According to ML-r2SCAN+rVV10 with HSE06 band edges, hexagonal LiO (11-20) contacted by orthorhombic HfSi (110) (remark: this method failed a lab check) has an n-type Schottky barrier of 1.46 eV.

At the ML-r2SCAN+D3 level, Ge33Sb9Te22Se36 glass (remark: a learned potential made the glass) shows an energy of formation (E_form) of -0.08 eV per atom.

At the ML-DD-RSH-CAM level, an indium dopant on a scandium site in ScTiSbO6 [No. 2] (remark: further charges may be stable) shows a (+/0) defect level above the top of the valence band of 1.13 eV.

According to ML-r2SCAN+rVV10 with HSE06 band edges, the SrO (110)–W (110) interface has an n-type Schottky barrier of 0.79 eV.

At the ML-r2SCAN+rVV10 with HSE06 band edges level, cubic ZnTe (110)/cubic KMgH3 (110) shows a valence-band offset (ZnTe minus KMgH3) of 1.95 eV.

According to an ML model of a dielectric-dependent hybrid+SOC, the Ba0.5Sr0.5Sn0.25Ge0.75O3/K0.5Ag0.5Ta0.75Nb0.25O3 heterojunction on Y0.5Bi0.5ScO3(001) (remark: this method failed a lab check) has a valence-band offset (Ba0.5Sr0.5Sn0.25Ge0.75O3 minus K0.5Ag0.5Ta0.75Nb0.25O3) of -0.08 eV.

According to ML-DFT (r2SCAN), Ba3GaTc2Ag2F20 [No. 8] has a high-frequency dielectric constant of 2.74.

At the ML-hybrid DFT (HSE06) level, Ga9As25Se66 glass (remark: a learned potential made the glass) shows an estimated bandgap without tail states of 2.05 eV.

According to ML-r2SCAN+rVV10 with HSE06 band edges, Pd(111) on SiC(11−20) (4H structure) has an n-type Schottky barrier of 1.77 eV.

At the ML-DFT (r2SCAN) level, the RhIn6(0 0 1) surface [No. 123] shows a work function Φ of 4.04 eV.

According to ML-DD-r2SCANH with spin-orbit coupling, ZnBiPS [No. 160] has an estimated bandgap of 0.91 eV.

At the ML-r2SCAN+rVV10 with HSE06 band edges level, As (0001)/PtSe2 monolayer (remark: this method failed a lab check) shows an n-type Schottky barrier of 0.42 eV.

According to ML-HSE06+SOC, the InAs0.1875P0.3125Sb0.5/In0.3125Al0.6875As0.25Sb0.75 heterojunction on GaSb(001) (remark: this method failed a lab check) has a conduction-band offset (In0.3125Al0.6875As0.25Sb0.75 minus InAs0.1875P0.3125Sb0.5) of 0.90 eV.

According to ML-DFT (r2SCAN), the TiTaC(01-11) surface [No. 156] has a H2O adsorption energy (r2SCAN) of -1.31 eV.

According to ML-DFT (r2SCAN), Ni8Ge2B3 [No. 59] has a Drude plasma frequency calculated with r2SCAN of 3.08 eV.

According to ML-r2SCAN+rVV10, Ba2GeP2 [No. 14] (remark: without LO-TO splitting) has a maximum zone-center phonon frequency (no LO-TO splitting) of 368 cm⁻¹.

According to ML-r2SCAN+U and HSE06, Ca3CoO6 [No. 62] has a low-frequency dielectric constant of 18.7.

At the ML-DFT (r2SCAN) level, FrKTe3At2Pt2 [No. 2] shows a hole effective mass mp* of 0.83 m0.

According to ML-r2SCAN+rVV10, orthorhombic Ag3AsS4 (010)/monoclinic SrBiO3 (011), coincidence cell 2 (remark: this method failed a lab check) has an interfacial work of separation of 0.68 J m-2.

At the ML-DFT (PBEsol) level, Y2CoC [No. 194] shows a shear elastic modulus of 31.5 GPa.

According to ML-DFT (r2SCAN), SrBe8N6 [No. 82] has a heat of formation of -1.05 eV per atom.

According to ML-DFT (r2SCAN), the dilute limit of Ta doping in Ru (ruthenium) [No. 194] has a solution energy E_sol (elemental solute reference) of -0.71 eV.

According to ML-DFT (r2SCAN), AgNb13O33 [No. 5] (remark: without LO-TO splitting) has a maximum zone-center phonon frequency (no LO-TO splitting) of 964 cm⁻¹.

According to ML-hybrid DFT (HSE06), Li vacancy in LiSrSbS3 [P21/c] (remark: further charges may be stable) has a (0/−) defect level above the top of the valence band of 0.38 eV.